These calculated values have been blurred a little, so none is exact.

With approximate r2SCAN+rVV10 with HSE06 band edges, the CBO (film relative to the substrate) for CsH(110) [Fm3̄m] covered by SrMnO₃(110) [Pm3̄m] is about -2.9 eV.
As for interstitial Cu at the Si₀.₅Ge₀.₅/Si(111) interface (0.65×10¹⁴ cm⁻²) (remark: another sort of site lies lower; the alloy is an ordered stand-in), the dopant energy at the interface relative to that in bulk Si₀.₅Ge₀.₅ with approximate r²SCAN comes out at -0.2 eV.
We consider the (S_N + Hᵢ) complex in BN (F4̄3m) (remark: S_N–H_i(+2) is lower with its parts further apart), for which the approximate HSE metastable transition level ε(+2/+1) measured from the VBM is 2.78 eV.
Approximate HSE pair binding energy (energy released on pairing) for neutral pair from neutral constituents for N on Si's site next to Sb on Si's site in diamond cubic Si (Fd-3m): 1.99 eV.
In approximate HSE, the energy difference ΔE when replacing Ga in the fourth In₀.₅Ga₀.₅As atomic layer, measured from the main interface site associated with an interfacial Fe impurity occupying the Al, Ga or In site in the In₀.₅Al₀.₅As-on-In₀.₅Ga₀.₅As(001) heterostructure (1.44×10¹⁴ cm⁻²) is -0.04 eV.
The VBO (film relative to the substrate) for Fm-3m HfO2(110) on Ia-3 Lu2O3(110), according to approximate r2SCAN+rVV10 with HSE06 band edges, is 0.05 eV.
Going by approximate r²SCAN, the average segregation energy per defect for a Σ9(114) grain boundary in Mo with O in hole 3 and O for its roomy atom and O for its tight atom should be about -2.23 eV.
